{"compound": "Zn2Ge2AsP3", "space_group": "No. 5", "system": "Li(Zn)", "method": "ML-r2SCAN with HSE06 band edges", "remark": "further charges may be stable", "(0/−) charge transition level above the VBM [eV]": 0.01}
{"compound": "Be2Si2AsP3", "space_group": "No. 5", "system": "Nb(Si)", "method": "ML-r2SCAN with HSE06 band edges", "remark": "further charges may be stable", "(0/−) charge transition level above the VBM [eV]": 1.44}
{"compound": "BaY2Zr2O7F2", "space_group": "No. 2", "system": "V(F)", "method": "ML-DD-RSH-CAM", "remark": "further charges may be stable", "(0/−) charge transition level above the VBM [eV]": 6.50}
{"compound": "Na2ZrSnS4", "space_group": "No. 13", "system": "V(Zr)", "method": "ML-DD-RSH-CAM", "remark": "further charges may be stable", "(0/−) charge transition level above the VBM [eV]": 0.12}
{"compound": "YSc2Ag3Se6", "space_group": "C2/m", "system": "Sc vacancy", "method": "ML-r2SCAN+rVV10 with HSE06 band edges", "remark": "further charges may be stable", "(0/−) charge transition level above the VBM [eV]": 0.04}
{"compound": "Hf2RhIrAs2", "space_group": "No. 6", "system": "Mo(As)", "method": "ML-r2SCAN with HSE06 band edges", "remark": "further charges may be stable", "(0/−) charge transition level above the VBM [eV]": 0.35}
{"compound": "RbGe", "space_group": "No. 71", "system": "V(Ge)", "method": "ML-HSE06", "remark": "further charges may be stable", "(0/−) charge transition level above the VBM [eV]": 1.51}
{"compound": "LiB13C2", "space_group": "Imma", "system": "Al on C's site", "method": "ML-r2SCAN with HSE06 band edges", "remark": "further charges may be stable", "(0/−) charge transition level above the VBM [eV]": 2.17}
{"compound": "Ba2OTe", "space_group": "No. 129", "system": "K(Ba)", "method": "ML-r2SCAN+rVV10 with HSE06 band edges", "remark": "further charges may be stable", "(0/−) charge transition level above the VBM [eV]": 0.27}
{"compound": "MgCdAs4", "space_group": "No. 14", "system": "Li(Cd)", "method": "ML-HSE06", "remark": "further charges may be stable", "(0/−) charge transition level above the VBM [eV]": 0.02}
{"compound": "C15H13F", "space_group": "Cc", "system": "S on F's site", "method": "ML-DD-RSH-CAM", "remark": "further charges may be stable", "(0/−) charge transition level above the VBM [eV]": 3.31}
{"compound": "CaO2", "space_group": "C2/c", "system": "interstitial H", "method": "ML-r2SCAN with HSE06 band edges", "remark": "further charges may be stable", "(0/−) charge transition level above the VBM [eV]": 1.53}
{"compound": "Zn3SeS2", "space_group": "No. 9", "system": "Gd(Zn)", "method": "ML-r2SCAN with HSE06 band edges", "remark": "further charges may be stable; 4f levels left out", "(0/−) charge transition level above the VBM [eV]": 3.00}
{"compound": "LaGeBO5 stillwellite", "space_group": "No. 144", "system": "Al(Ge)", "method": "ML-HSE06", "remark": "further charges may be stable", "(0/−) charge transition level above the VBM [eV]": 0.87}
{"compound": "BaS2", "space_group": "No. 15", "system": "Fe(S)", "method": "ML-HSE06", "remark": "further charges may be stable", "(0/−) charge transition level above the VBM [eV]": 2.19}
{"compound": "MgCdZn3Se5", "space_group": "No. 160", "system": "N(Se)", "method": "ML-r2SCAN+rVV10 with HSE06 band edges", "remark": "further charges may be stable", "(0/−) charge transition level above the VBM [eV]": 0.14}